Machine-learning estimates, not calculations

crystal & space group & system & functional & remark & result \\
\hline
molybdenite (MoS2) & P63/mmc & C in place of one S atom paired with Sc at a Mo site & ML-predicted HSE06 & - & binding energy of the pair in charge state -1 0.49 eV \\
Ge-I & - & Zn_Ge-O_i pair & surrogate HSE06 & - & binding energy in the neutral charge state 0.21 eV \\
Al2O3 & C2/m & iron hopping via vacancies, θ-phase, on Al's site, paired with a vacancy of Al, charge -1 & surrogate HSE06 & - & energy barrier for diffusion (excluding formation) 3 eV \\
diamond & - & nearest-neighbor pair of a K interstitial and substitutional N on the C sublattice & ML-predicted HSE06 & shallow levels aren't counted & +2/+1 level, VBM-referenced 1.53 eV \\
zinc-blende SiGe & - & O at an interstitial site next to substitutional O on the Si site, an ordered alloy & surrogate HSE06 & - & pair binding energy for a Fermi level at the conduction band's bottom 1.06 eV \\
diamond cubic Si & - & 1NN complex of S occupying one Si site with a single B atom replacing Si & estimated HSE06 & shallow levels aren't counted & position of the +1/0 level above the VBM 0.84 eV \\
wurtzite BeO & P63mc & Ga on the O sublattice and a single C atom replacing O on neighbouring sites & ML-estimated HSE06 & shallow levels aren't counted & CBM-referenced depth of ε(-2/-3) 3.26 eV \\
rutile SnO2 & P42/mnm & Si on Sn's site next to Si on Sn's site & estimated HSE06 & - & defect-pair binding energy for Si_Sn(0) + Si_Sn(0) → Si_Sn–Si_Sn(0) 0.27 eV \\